Machine-learning estimates, not calculations

| crystal | symmetry | case | functional | result |
|---|---|---|---|---|
| zinc-blende SiGe | F-43m | Sn on Ge's site next to vanadium (V, which isn't a vacancy) on Si's site, an ordered alloy | ML-predicted HSE | complex binding energy (positive means attraction) for Sn(Ge)[0] + vanadium(Si)[+] ⇌ (Sn(Ge)–vanadium(Si))[+] 0.25 eV |
| monoclinic ZrO2 | - | S_O-K_i complex | surrogate HSE06 | pair binding energy for a Fermi level at the host's own trapped hole's level -0.8 eV |
| ceria (CeO2) | Fm-3m | complex of a Hf atom occupying a Ce site and a K interstitial | ML-estimated HSE06 | reaction energy gain for Hf_Ce(0) + K_i(+1) → Hf_Ce–K_i(+1) 0.39 eV |
| InGaZnO4 | P2/m | nearest-neighbor pair of a Ga atom occupying a Zn site and As on the Ga site, an ordered alloy | ML-predicted HSE06 | binding energy in the neutral charge state 0.13 eV |
| hexagonal BN | - | Ca_B substitutional defect paired with a single N vacancy at nearest-neighbour distance | surrogate HSE06 | binding energy for E_F pinned at the valence band's top 2.93 eV |
| cubic diamond (C) | - | vanadium interstitial adjacent to an O substitutional | ML-predicted hybrid DFT (HSE06) | binding energy (positive if they attract) (O_C(0) + vanadium_i(+1) → O_C–vanadium_i(+1)) 4.25 eV |
| 4H-SiC | - | complex of a N_Si substitution and Se on the C site | ML-predicted HSE06 | binding energy when E_F lies at mid-gap 1.62 eV |
| beta-Ga2O3 | C2/m | Ga_i interstitial paired with a N atom at an interstitial site | ML-predicted HSE06 | binding energy (positive if they attract) (Ga_i(+3) + N_i(-1) → Ga_i–N_i(+2)) 2.5 eV |
| bixbyite In2O3 | Ia-3 | Mg on In's site next to interstitial K | ML-estimated HSE06 | binding energy (Fermi level at the conduction band's bottom) 0.69 eV |
| periclase (MgO) | - | Be at a Mg site paired with interstitial H | ML-predicted HSE06 | binding energy (positive if they attract) (Be_Mg(0) + H_i(-1) → Be_Mg–H_i(-1)) 1.57 eV |
| ZB GaAs | - | nearest-neighbour configuration of the Mn_i defect and one S atom in place of a host As atom | ML-HSE06 | reaction energy gain for S_As(+1) + Mn_i(+1) → S_As–Mn_i(+2) -0.23 eV |
| hafnon (HfSiO4) | - | Be on Si's site next to Y on Hf's site | estimated HSE06 | pair binding energy (Be_Si(-2) + Y_Hf(-1) → Be_Si–Y_Hf(-3)) -0.73 eV |
| monoclinic HfO2 | - | substitutional Li on the Hf site immediately neighbouring P substituting for O | ML-predicted HSE06 | binding energy for Li_Hf(-3) + P_O(+3) → Li_Hf–P_O(0) 4.17 eV |
| zinc-blende GaSb | - | nearest-neighbour pair of the C-on-Ga substitution and the P_Sb substitutional defect | ML-estimated HSE06 | pair binding energy at total charge -1 0.21 eV |
| θ-Al2O3 | - | S_O-Y_Al complex | estimated HSE06 | binding energy for S_O(0) + Y_Al(0) → S_O–Y_Al(0) 0.06 eV |
| bulk 2H-MoS2 | - | Al on Mo's site next to Cl on S's site | ML-estimated HSE06 | binding energy (positive if they attract) (Al_Mo(-1) + Cl_S(+1) → Al_Mo–Cl_S(0)) 1.02 eV |
| quartz (SiO2) | P3221 | niobium on the silicon site next to an oxygen vacancy | ML-HSE06 | complex binding energy for total charge -1 1.14 eV |
| wurtzite ZnO | P63mc | Cl in place of one O atom next to a Be_i interstitial | ML-estimated HSE06 | pair binding energy at total charge +3 -1.07 eV |
| zinc-blende InP | F-43m | one Zr atom in place of a host In atom in the first coordination shell of F substituting for P | ML-predicted HSE06 | binding energy in the neutral charge state 0.59 eV |
| 2H-WS2 | P63/mmc | Se at a site normally held by S adjacent to As substituting for S | ML-HSE06 | fixed-charge binding energy for As_S(0) + Se_S(0) → As_S–Se_S(0) -0.04 eV |
| wurtzite AlN | - | Se on N's site next to Ti on Al's site | ML-HSE06 | stabilization energy of the pair in Se_N(+1) + Ti_Al(-1) → Se_N–Ti_Al(0) 1.4 eV |
| wurtzite GaN | - | Hf-on-Ga substitution in the first coordination shell of interstitial Ga | ML-estimated HSE06 | binding energy with the Fermi level at the conduction band's bottom 0.65 eV |
| orthorhombic Si2N2O | - | nearest-neighbor pair of a Si atom at an interstitial site and a Cl interstitial | ML-HSE06 | binding energy in the neutral charge state 2.82 eV |
| β-Si3N4 | - | vacancy of Si next to interstitial Cr | ML-HSE06 | binding energy (attraction positive) for v_Si(-3) + Cr_i(+1) → v_Si–Cr_i(-2) 5.48 eV |